{"compound": "Y-Pt-Zn compound Y4PtZn3", "space_group": "P4/mmm, tetragonal", "method": "ML-r²SCAN", "sunlight absorbed by an opaque piece [%]": 44.6}
{"compound": "Sr-Pd-Pt-In compound SrPdPtIn5", "space_group": "Imm2, orthorhombic", "method": "ML-r²SCAN", "absorption of a small sphere in water (700 to 1350 nm) [μm²/μm³]": 3.78}